README: all listed values are machine-learned estimates of what the stated method would give and should not be cited as calculations or measurements. Some random noise has been added.

The ML-estimated r2SCAN+rVV10 functional places the relaxed work of separation for Ni(001) deposited over 12.8 atoms of Al per square nanometre on RuO2(110) (remark: this method has passed no lab check, and failed one on pairs that react) at 4.1 J m-2.
With the ML-estimated r2SCAN functional, the segregation energy (dopant energy at the best interface site minus that inside the semiconductor) for one Ag atom in an interstitial position at the interface of BaGe6 on Si(100) (remark: an idealized interface) works out to -2.12 eV.
Method: ML-estimated HSE06; property: binding energy (> 0 is attractive) for neutral defects; structure: the Ba–Zn complex (Ba_{Mg}–Znᵢ) in B1 MgO; value: 1.8 eV.
Next is Ag(001) bonded to Al-terminated Ti2AlC(0001) with F at a coverage of 0.45 ML in between (remark: not checked against measurements), where ML-estimated r2SCAN puts the relaxed separation work (lower of the values for leaving the impurity on the film or on the substrate) at about 1.0 J m-2.
Within ML-estimated r2SCAN+rVV10, the separation energy per unit area (after relaxation, impurity kept on the side that minimizes the energy) for the interface between Na(110) and N-terminated ε-TaN-type TaN(11-21) containing 1.2e15 H atoms per square centimetre (remark: this method has passed no lab check, and failed one on pairs that react) comes to 1.3 J m-2.
For the relaxed adhesion energy (work per area to split the interface, minimized over which surface keeps the impurity) for Mo(110) bonded to TiN(110) with B at 7.3 atoms per nm² in between (remark: this method has passed no lab check, and failed one on pairs that react), the ML-estimated r2SCAN+rVV10 value is 3.73 J m-2.
The entry for the defect in Si made by adding the Co interstitial to a dopant-vacancy complex of composition Te2V records the ML-estimated HSE06 capture energy (drop in energy on adding one neutral interstitial to the neutral cluster) as 2.4 eV.
The complex binding energy for neutral defects (positive = bound) for H on Ge's site next to interstitial Pd in diamond-cubic Ge (Fd-3m), according to ML-estimated HSE06, is 2.6 eV.
Question: For the TiN(001)/WB(112) boundary decorated with C at a coverage of 0.11 ML (remark: not checked against measurements), what is the relaxed separation work in ML-estimated r2SCAN? Answer: 1.21 J m-2.
In the ML-estimated HSE06 description of a tantalum–nickel defect pair ($\mathrm{Ta_{i}}$–$\mathrm{Ni_{Zn}}$) in wurtzite ZnO (P6$_3$mc, #186), the complex binding energy (positive means attraction) for neutral pair from neutral constituents is 3.2 eV.
The relaxed work of separation that ML-estimated r2SCAN assigns to MoB2(10-14) coated with Ag(001), with 8.6 B atoms per square nanometre at the boundary (remark: not checked against measurements) is 1.6 J m-2.
We report the ML-estimated HSE06 binding energy of the complex for neutral defects (isolated defects minus complex) for a vacancy on the oxygen sublattice complexed with a silicon substitutional on oxygen in cubic diindium trioxide as 1.6 eV.
Method: ML-estimated r2SCAN; property: solute segregation energy (energy with the dopant at its preferred interface site less that with it in the semiconductor); structure: a single Se atom replacing Si at the interface of Si(111) with an overlayer of V3Ge (remark: an idealized interface); value: -2.0 eV.
